A fitted model's guesses for materials that may not exist (not first-principles results):

1. Pd3P2 (#83), interchange of one P atom and one Pd atom, charge: 0: ML-r2SCAN meta-GGA energy to exchange two nearby atoms 2.44 eV
2. Fr2CuCrS4(0 1 2) surface (#70): ML-r2SCAN+rVV10 surface energy 0.25 J/m2
3. BaGeO3 (barium germanate) (#2), (0 1 0) slab: ML-r2SCAN meta-GGA ionization potential 5.30 eV
4. ZnSrZrSnO6 (F-43m), (211) surface: ML-r2SCAN+rVV10 surface energy 1.63 J/m2
5. Ba2Mg3Pd2 (#12): ML-r2SCAN meta-GGA (remark: without LO-TO splitting) highest zone-center phonon 238 cm-1
6. AuRe gate electrode on a-HfSiO4: ML-r2SCAN meta-GGA (remark: a learned potential made the glass; this method failed a lab check) effective work function 4.74 eV
7. cubic Gd2O3(110) contacted by cubic SmRh(110): ML-r2SCAN+rVV10 with HSE06 band edges (remark: this method failed a lab check; 4f levels left out) electron barrier 1.19 eV
8. Li2CaSiO4 (lithium calcium silicate) (#121): ML-HSE06 hybrid DFT predicted band gap 7.20 eV
9. YGa2 contact to CdTe(110): ML-r2SCAN with HSE06 band edges (remark: this method failed a lab check) electron barrier -0.01 eV
10. ordered Cs0.5K0.5Na2GdBr3Cl3 (#19): ML-r2SCAN meta-GGA static dielectric constant 7.6
11. non-crystalline Te-Ge-S-Ag (29 at.% Ge, 23 at.% S and 14 at.% Ag, balance Te): ML-r2SCAN+rVV10 (remark: a learned potential made the glass) density 5.25 g/cm³
12. MnPtAg (R-3m): ML-r2SCAN meta-GGA formation energy -0.35 eV/atom
13. BaCO3 (barium carbonate) (#62), hydrogen interstitial, optimal growth conditions for forming the defect: ML-r2SCAN with HSE06 band edges (remark: further charges may be stable) formation energy with Fermi level in mid gap 1.73 eV
14. Al2Te5 (I4/m): ML-HSEsol static dielectric constant 19.9
15. Sr3Pd2P3 (P-62m): ML-r2SCAN meta-GGA bulk modulus 66 GPa
16. InxAl1−xAs (x = 0.125)–Al0.5625Ga0.4375As0.8125Sb0.1875 heterointerface on a (001) GaAs substrate: ML-HSE06 + SOC (remark: this method failed a lab check) hole barrier from the first layer into the second -0.48 eV